Surrogate-model predictions

ML-DFT-HSE06 predicts that substitutional boron on the hafnium site next to substitutional tantalum on the hafnium site (B_{Hf}–Ta_{Hf}) in o-HfO2 (Pca2_1, #29) (remark: shallow levels aren't counted) has a trap level Et − Ev (3+/2+) of 0.37 eV.